Values estimated by a neural network.

Compound	Symmetry	Case	Functional	Remark	Result
Ca5Zn4	P21/c	(100) surface	ML-r2SCAN	-	surface energy σ 0.6 J/m²
PbSn$_{0.25}$Hf$_{0.75}$O$_3$/Ba$_{0.5}$Pb$_{0.5}$Sn$_{0.25}$Ti$_{0.75}$O$_3$, pseudomorphic on SrTiO$_3$(001)	-	-	an ML model of a dielectric-dependent hybrid + SOC	this method failed a lab check	band offset VBM(PbHf$_{0.75}$Sn$_{0.25}$O$_3$) − VBM(Ba$_{0.5}$Pb$_{0.5}$Sn$_{0.25}$Ti$_{0.75}$O$_3$) 0.1 eV
Zn40.8Si6.1O53.1 glass	-	-	ML-r2SCAN	a learned potential made the glass	low-frequency dielectric constant 11
hexagonal ErIrSn	P$\bar{6}$2m	(21$\bar{3}$0) surface	ML-r2SCAN	-	work function 3.8 eV
SrGeO$_3$/K$_{0.5}$Na$_{0.5}$Ta$_{0.75}$Nb$_{0.25}$O$_3$, pseudomorphic on NaTa$_{0.75}$Nb$_{0.25}$O$_3$(001)	-	-	an ML model of a dielectric-dependent hybrid + SOC	this method failed a lab check	band offset CBM(K$_{0.5}$Na$_{0.5}$Ta$_{0.75}$Nb$_{0.25}$O$_3$) − CBM(SrGeO$_3$) 1.1 eV
Ba3Ca3Ga4Ag9	Pmc21	-	ML-r2SCAN	-	plasma frequency 2.6 eV
I4/mmm MoSi2(110) on P63mc MgTe(10-10)	-	-	ML-r2SCAN+rVV10 with HSE06 band edges	this method failed a lab check	Φ$_{Bn}$ 1.6 eV
trigonal C$_7$Hf$_{12}$Zr$_{10}$	P$\bar{3}$1m	-	ML-r2SCAN	-	ρ(300 K) 79 uOhm cm
triclinic Bi$_2$O$_{15}$Sc$_8$	P$\bar{1}$	-	ML-r2SCAN	without LO-TO splitting	maximum zone-center phonon frequency (no LO-TO splitting) 703 1/cm
amorphous Si79Au21 oxynitride with 14% N	-	-	ML-r2SCAN+rVV10	a learned potential made the glass	Young's modulus (Y) 77 GPa
amorphous Si$_{0.93}$Mg$_{0.07}$O$_{1.628}$N$_{0.201}$	-	-	ML-r2SCAN	a learned potential made the glass	formation energy per atom (ΔE$_f$) -2.7 eV atom⁻¹
tetragonal Ba$_2$O$_4$Sn	I4/mmm	-	ML-r2SCANh	-	static relative permittivity 17
cubic ORa	Fm$\bar{3}$m	point defect Cl$_{O}$	ML-DD-RSH-CAM	further charges may be stable	(+/0) level relative to the valence band maximum 4.1 eV
orthorhombic Fe$_4$RuV$_5$	Pmmm	(014) surface	ML-r2SCAN	-	work function 4.3 eV
Hg$_{0.3125}$Mg$_{0.6875}$Se$_{0.125}$Te$_{0.875}$/CdTe$_{0.8125}$S$_{0.1875}$, pseudomorphic on CdTe(110)	-	-	ML-HSE06 + SOC	this method failed a lab check	band offset CBM(CdS$_{0.1875}$Te$_{0.8125}$) − CBM(Hg$_{0.3125}$Mg$_{0.6875}$Se$_{0.125}$Te$_{0.875}$) -0.3 eV
amorphous Si52Y31Hf17 oxynitride with 32% N	-	-	ML-r2SCAN+rVV10	a learned potential made the glass	mass per unit volume 4.8 g/cm^3